Neural-network predictions.

formula; symmetry; functional; plasma frequency [eV]
intermetallic CaPt2IrGa4; #166; ML-r²SCAN; 4.75
Y4BiAs3 (yttrium bismuth arsenide); #8; ML-r2SCAN+rVV10; 1.64
La2Ni6As (lanthanum nickel arsenide); #166; ML-r²SCAN; 2.46
MnGaPtIn; F-43m; ML-r²SCAN; 6.24
Y18In2Te2Au19; Immm; ML-r²SCAN; 2.96
Ca2Ni2Ge (calcium nickel germanide); #71; ML-r²SCAN; 4.17
intermetallic Ca8Pd3Au2; #65; ML-r²SCAN; 2.87
intermetallic Ir5AuZn2; #55; ML-r²SCAN; 3.90